About these data: all values are estimated by a machine-learned model of the named method and are neither calculated nor measured. Some random noise has been added.

For a system consisting of the dinickel silicide (Co2Si type)/germanium(110) heterointerface hosting substitutional Te (remark: an idealized interface), the surrogate r2SCAN segregation energy (energy change on moving the dopant from inside the semiconductor to its most stable interface site) is -2.2 eV.
When P occupying one Si site at the interface of Rh₃Se₈ (relaxed from COD 9008145) on silicon(001) (remark: an idealized interface) is treated with surrogate r2SCAN, the dopant segregation energy (best interface site relative to the semiconductor interior, negative if the interface is preferred) is about -0.5 eV.
We consider the zirconium digermanide/SiGe(110) interface with one Mn atom in an interstitial position (remark: an idealized interface), for which the surrogate r2SCAN segregation energy (best interface site versus semiconductor bulk, negative values favour pile-up) is about -2.1 eV.
Surrogate r2SCAN | a single Au interstitial in the interfacial region of yttrium (hcp)/silicon(110) (remark: an idealized interface) | solute segregation energy (energy with the dopant at its preferred interface site less that with it in the semiconductor) | about -3.56 eV
For Al occupying one Si site at the interface of Sc₃Si₅ on SiGe(001) (remark: an idealized interface), the energy of segregation (dopant at the optimal interface site minus dopant in the semiconductor) at the surrogate r2SCAN level of theory is -0.7 eV.
Surrogate r2SCAN puts the bulk-to-interface transfer energy (dopant energy at the best interface site minus that in the semiconductor) for an interface between Ir₂Si and silicon(111) containing interstitial Sc (remark: an idealized interface) at about -4.3 eV.
Turning to a single B interstitial where Hf₅Ge₃ (Mn5Si3 type) meets silicon(001) (remark: an idealized interface), the surrogate r2SCAN dopant segregation energy amounts to about -3.18 eV.
According to surrogate r2SCAN, the interfacial dopant segregation energy for vanadium at an interstitial site at the interface of silicon(001) with an overlayer of amorphous TaYO₄ (remark: an idealized interface; a learned potential made the glass) equals 0.0 eV.
The table lists the surrogate r2SCAN segregation energy (dopant energy at the best interface site minus that inside the semiconductor) for an interstitial Au atom at the interface of iron germanide on germanium(001) (remark: an idealized interface) as about -2.10 eV.
Our surrogate r2SCAN estimate of the interface segregation energy for an interstitial Cu atom at the buried interface of amorphous La₀.₆Sc₀.₄O₁.₅-covered SiGe(001) (remark: an idealized interface; a learned potential made the glass) is -0.7 eV.
The surrogate r2SCAN number for the segregation energy (energy change on moving the dopant from inside the semiconductor to its most stable interface site) of an interstitial Cu atom at the junction of Hf₃Ge₂ and silicon(001) (remark: an idealized interface) is -1.6 eV.
When a single O interstitial at the interface that germanium(110) forms with rhodium ditelluride (remark: an idealized interface) is treated with surrogate r2SCAN, the interface segregation energy (lowest-energy interface site minus semiconductor bulk site) is 0.16 eV.
Property: segregation energy per dopant atom; system: one vanadium atom in an interstitial position at the junction of amorphous Y₀.₆B₀.₄O₁.₅ and silicon(001) (remark: an idealized interface; a learned potential made the glass); surrogate r2SCAN value: 0.0 eV.
Entry for interstitial W at the junction of amorphous scandium oxide and Si₃Ge(001) (remark: an idealized interface; a learned potential made the glass): surrogate r2SCAN bulk-to-interface transfer energy (dopant energy at the best interface site minus that in the semiconductor) = -0.5 eV.
Checked the surrogate r2SCAN segregation energy (minimum dopant energy over interface sites minus its energy within the semiconductor) for an interface between bismuth and germanium(001) containing a single H interstitial (remark: an idealized interface) and got -0.8 eV.
Note that the surrogate r2SCAN bulk-to-interface segregation energy for one Ag atom in an interstitial position located at the silicon(110)/iridium monosilicide boundary (remark: an idealized interface) is about -1.47 eV.
